Surrogate-model predictions

compound	functional	work of separation (WoS) [J/m2]
Fm-3m Al(110) on P63/mcm Hf5Ge3(10-11)	estimated r2SCAN+rVV10	2.79